CoMnF6 in R-3, No. 148
functional: ML-HSE06
high-frequency dielectric constant: 2.94

CsGaTe2 in C2/m, No. 12
functional: ML-HSE06
estimated electronic band gap: 1.98 eV

SiTa(PO4)3 in P21/c, No. 14
functional: ML-r²SCAN
estimated electronic band gap: 4.20 eV

Ba2Cu3P4 in Ibam
functional: ML-PBEsol
bulk elastic modulus: 76 GPa

amorphous Si0.58Y0.42OxNy (N/(N+O) = 0.07)
functional: ML-r²SCAN
remark: a learned potential made the glass
estimated bandgap energy with band tails included: 4.14 eV

Hf6MgTe4 in C2/m, No. 12
functional: ML-r2SCAN+rVV10
estimated electronic band gap: 0.00 eV

Sr4B8Se3S9O52 in Pnma
functional: ML-r²SCAN
effective hole mass: 23.1 m_e

Cmcm CaAg(010) on R-3m CdCN2(01-12)
functional: ML-r2SCAN+rVV10 with HSE06 band edges
remark: this method failed a lab check
Schottky barrier to the conduction band: 1.24 eV

amorphous Al55Mg31Y10Si4 oxide
functional: ML-r²SCAN
remark: a learned potential made the glass
formation energy: -3.12 eV/atom

Ag3AsS4 in Pmn21, C on As's site, in the growth that favours it most
functional: ML-r2SCAN with HSE06 band edges
remark: further charges may be stable
E_form (EF at midgap): 1.58 eV

AlxGa1−xAs (x = 0.875)/AlxGa1−xAs (x = 0.5625) grown on Ge(110)
functional: ML-HSE06+SOC
remark: this method failed a lab check
Ev(Al0.875Ga0.125As) - Ev(Al0.5625Ga0.4375As): -0.18 eV

Rb2Be(C2O4)2 in Pnma
functional: ML-r²SCAN
remark: without LO-TO splitting
highest phonon wavenumber at q = 0 (without LO–TO splitting): 1706 1/cm

S3Te5Bi2 in P-3m1, No. 164
functional: ML-r2SCAN+rVV10
estimated electronic band gap: 0.05 eV

Ge/ZnS1−xSex (x = 0.8125) grown on Si0.59375Ge0.40625(110)
functional: ML-HSE06+SOC
remark: this method failed a lab check
Ec(ZnS0.1875Se0.8125) - Ec(Ge): 0.07 eV

Ba2Si3PN7 in C2/c, No. 15
functional: ML-HSE06
high-frequency dielectric constant: 4.36

Al2Ge7C7N2 in P3m1, No. 156
functional: ML-r²SCAN
r2SCAN electronic dielectric constant: 6.92